1. ML TiS₃ contacted by 1T-TaS₂: ML-r²SCAN+rVV10 unrelaxed work of separation 0.30 J/m²
2. ML antimonene contacted by Ir(111): ML-r²SCAN+rVV10 unrelaxed work of separation 1.92 J/m²
3. ML SnSe₂ contacted by Ti(0001): ML-r²SCAN+rVV10 unrelaxed work of separation 7.15 J/m²
4. ML SnS₂ contacted by Cr(110): ML-r²SCAN+rVV10 unrelaxed work of separation 7.60 J/m²
5. ML ZrS₂ contacted by VN(100): ML-r²SCAN+rVV10 unrelaxed work of separation 0.86 J/m²
6. monolayer GeSe on NiSi2(110): ML-r²SCAN+rVV10 unrelaxed work of separation 0.72 J/m²
7. ML GeS contacted by graphite: ML-r²SCAN+rVV10 unrelaxed work of separation 0.33 J/m²
8. ML BiOCl contacted by Al(110): ML-r²SCAN+rVV10 unrelaxed work of separation 0.34 J/m²
9. ML PtS₂ contacted by TaS₂: ML-r²SCAN+rVV10 unrelaxed work of separation 0.29 J/m²
10. ML MoS₂ contacted by TiSe₂: ML-r²SCAN+rVV10 unrelaxed work of separation 0.28 J/m²
11. ML α-In₂Se₃ (octahedral In down) contacted by NbS₂: ML-r²SCAN+rVV10 unrelaxed work of separation 0.27 J/m²
12. ML MoSe₂ contacted by NbC(100): ML-r²SCAN+rVV10 unrelaxed work of separation 0.67 J/m²